Task: estimate the ML-r2SCAN+D3 result for amorphous Ge23As23Te44Se10 (remark: a learned potential made the glass).
Answer: predicted energy gap excluding band tails 1.1 eV